orthorhombic Cd2In4Yb in Immm by ML-r2SCAN => 66 component of the elastic stiffness tensor in Voigt notation 19.2 GPa